At the ML-r2SCAN level, Cs2B2S3O13 (space group No. 14) (temperature: 300) shows a mean lattice thermal conductivity with one isotope of each element at 300 K by the Boltzmann equation in r2SCAN of 0.81 W/(m K). At the ML-r²SCAN+U level, triclinic NiV2O6 (at 300 K) shows an isotopically pure lattice thermal conductivity of 6.0 W/(m K). According to ML-r2SCAN, Ca3La4O9 (space group No. 146) has a mean lattice thermal conductivity with one isotope of each element at 300 K by the Boltzmann equation in r2SCAN of 1.69 W/(m K). According to ML-r2SCAN, Mn4SiTe2 (space group No. 139) (at 300 K) has an isotopically pure lattice thermal conductivity of 3.6 W/(m K).